Surrogate-model predictions

Calculations on the 0 state of the interstitial S atom in Al2O3 [R-3c] (corundum) with surrogate r2SCAN yield a migration enthalpy of 1.47 eV.
With surrogate HSE06, we obtain for Ca on C's site next to S on C's site in 4H-SiC an energy gain upon Ca_C(+2) + S_C(+2) → Ca_C–S_C(+4) of -0.93 eV.
With ML-HSE06, we obtain for B on W's site next to N on S's site in 2H-WS2 [P63/mmc] a binding energy when E_F lies at the valence band's top of 0.16 eV.
Calculations on the nearest-neighbour configuration of the Pt-on-Si substitution and one Ge atom in place of a host Si atom in silicon with ML-HSE06 (remark: shallow levels aren't counted) yield a ε(+2/+1) referenced to the valence band edge of 0.01 eV.
Calculations on a nearest-neighbor pair of germanium on the gallium site and substitutional chlorine on the nitrogen sublattice in wurtzite GaN with surrogate HSE06 yield a binding energy with the Fermi level at the conduction band's bottom of 0.55 eV.
With surrogate r2SCAN, we obtain for the Ti_B-V_B pair, q = +1 in BAs [F-43m] (zinc-blende) an energy barrier for diffusion (excluding formation) of 3.84 eV.
Calculations on a nearest-neighbor pair of interstitial O and a B_Si substitution in α-quartz SiO2 with ML-HSE06 yield a binding energy (attraction positive) for B_Si(-1) + O_i(-2) → B_Si–O_i(-3) of -1.65 eV.
With surrogate HSE06, we obtain for a single In atom replacing Hf as a nearest neighbour of Ba at a site normally held by Hf in polar orthorhombic HfO2 a binding energy evaluated at mid-gap of -0.14 eV.
With estimated HSE06, we obtain for Na on the Zn sublattice and P occupying one O site on neighbouring sites in wurtzite ZnO an energy released by the reaction Na_Zn(-1) + P_O(+3) + 2 h⁺ → Na_Zn–P_O(+4) of 4.16 eV.
Calculations on substitutional Te on the O sublattice paired with substitutional Y on the Sn sublattice in α-SnO [P4/nmm] with estimated HSE06 yield a binding energy (positive if they attract) (Te_O(0) + Y_Sn(+1) → Te_O–Y_Sn(+1)) of 0.13 eV.
With ML-HSE06, we obtain for the Y_B-Fe_i complex in bulk hexagonal BN a binding energy for all-neutral constituents of 1.18 eV.
With surrogate HSE06, we obtain for the Te_As-N_i complex in ZB GaAs a Fermi-level-dependent binding energy at mid-gap of 0.55 eV.
With ML-estimated HSE06, we obtain for Fe at a site normally held by Al and the N vacancy side by side in wurtzite AlN a complex binding energy, Fe_Al(-1) + v_N(-1) → Fe_Al–v_N(-2) of 1.5 eV.
Calculations on Nb migration by the interstitial mechanism in MoS2 [P63/mmc] (bulk 2H, charge +2) with estimated r2SCAN yield a migration barrier of 1.55 eV.
With estimated HSE06, we obtain for a nickel atom at an interstitial site beside nickel in place of one gallium atom in β-Ga2O3 (remark: shallow levels aren't counted) a transition level above valence band (0/-1) of 3.68 eV.
Calculations on the V_Zr-Be_i pair in monoclinic ZrO2 [P21/c] with ML-predicted HSE06 yield a binding energy (attraction positive) for v_Zr(0) + Be_i(+2) → v_Zr–Be_i(+2) of 1.55 eV.
Calculations on F migration by the interstitial mechanism in GaP [F-43m] (zinc-blende, charge +1) with estimated r2SCAN yield a hopping barrier for long-range diffusion of 1.52 eV.
With ML-predicted HSE06, we obtain for one O atom in place of a host C atom with an interstitial Li atom as its nearest neighbour in C [Fd-3m] a binding energy for O_C(+1) + Li_i(+1) → O_C–Li_i(+2) of 0.23 eV.
Calculations on Al replacing a Zr atom next to Si in place of one O atom in Hf0.5Zr0.5O2 in hafnia's polar orthorhombic form, with Hf and Zr in alternate (001) planes with estimated HSE06 (remark: shallow levels aren't counted) yield a +3/+1 level, VBM-referenced of 3.22 eV.